Learned estimates of DFT results for real and hypothetical materials (not first-principles results).

- PbGa2O4 (space group No. 63), (001) face: ML-r2SCAN adsorption energy of HCOO by r2SCAN -0.35 eV
- film of NiAl(110) on rutile-structured SnO2(110): ML-r²SCAN+rVV10 with HSE06 band edges electron barrier -0.32 eV